## CsSrLaBr₆ (P3̄1c)
ML-r2SCAN+rVV10 results
electron effective mass m*: 41 m_0